ML-r²SCAN+U gives the (01-12) surface of Cs2NaCrH6 (space group R-3m) (from the bulk band edges) an ionization energy of 3.73 eV.
ML-HSE06 hybrid DFT predicts that Rb16Hf8Te21O3 (space group P-4) has an electronic permittivity of 4.06.
ML-r2SCAN meta-GGA gives Ca3CuAg2 (space group Pnma) a formation energy of -0.20 eV/atom.
ML-r2SCAN meta-GGA gives Al alloyed with Mo (T = 450 K) a free energy of segregation to grain boundaries of -0.36 eV.
ML-r²SCAN+rVV10 gives the (11-20) facet of La5Bi10IrPd7 (space group R3m) a surface energy of 0.95 J/m2.
ML-r2SCAN meta-GGA gives the (100) facet of triphosphorus pentanitride (P3N5) (space group C2/c) an ionization energy of 6.84 eV.
ML-RPBE gives the (111) facet of IrNb38O39 (space group Pmmm) an adsorption energy of CO by RPBE of -2.28 eV.
ML-r²SCAN+rVV10 with HSE06 band edges gives monolayer ZrS3 on Ag(111) (remark: this method failed a lab check) an electron barrier of 0.04 eV.